formula & space group & theory & ideal solar cell efficiency η (thickness L = 0.5 μm, direct absorption) [%] \\
\hline
AcPO$_4$ & P2$_1$/m, monoclinic & ML-r2SCAN shifted to the HSE06 gap & 0.0 \\
Sr$_2$Sb$_2$O$_6$(O$_2$) & P2/c, monoclinic & ML-r2SCAN shifted to the HSE06 gap & 0.6 \\
Sr$_8$Ca$_4$Bi$_3$P$_5$ & F222, orthorhombic & ML-r2SCAN shifted to the HSE06 gap+SOC & 24.9 \\
F$_{16}$H$_{13}$ClO$_2$Cr & I4$_1$/a, tetragonal & ML-r2SCAN+rVV10 shifted to the HSE06 gap & 0.7 \\
C$_{10}$H$_{11}$MnO$_3$ & P2$_1$/m, monoclinic & ML-r2SCAN+rVV10 shifted to the HSE06 gap & 0.1 \\
Gd$_2$V$_2$O$_7$ & C2, monoclinic & ML-r2SCAN+U shifted to the HSE06 gap & 13.7 \\
TlBaCrH$_6$ & F$\bar{4}$3m, cubic & ML-r2SCAN shifted to the HSE06 gap & 13.5 \\
NaLiCrF$_6$ & P$\bar{3}$1c, trigonal & ML-r2SCAN shifted to the HSE06 gap & 1.5 \\
TlTaMo$_2$O$_8$ & P3m1, trigonal & ML-r2SCAN+U shifted to the HSE06 gap & 3.6 \\
Ca$_3$Ni$_3$MnO$_8$ & R$\bar{3}$m, rhombohedral & ML-r2SCAN+U shifted to the HSE06 gap & 0.7 \\
KAl2GeAs & P63mc & ML-r2SCAN+rVV10 shifted to the HSE06 gap & 18.7 \\
KYSrBr6 & P-31c & ML-r2SCAN+rVV10 shifted to the HSE06 gap & 0.0 \\
C$_{17}$H$_{14}$N$_4$ScS & P$\bar{1}$, triclinic & ML-r2SCAN+rVV10 shifted to the HSE06 gap & 4.8 \\
Mg$_2$InPaO$_6$ & R3, rhombohedral & ML-r2SCAN shifted to the HSE06 gap & 0.0 \\
Cd$_4$(P$_2$Se$_6$)$_3$ & C2/m, monoclinic & ML-r2SCAN+rVV10 shifted to the HSE06 gap & 16.0 \\
Sr$_2$BiVO$_6$ & I4/mmm, tetragonal & ML-r2SCAN+U shifted to the HSE06 gap & 4.6 \\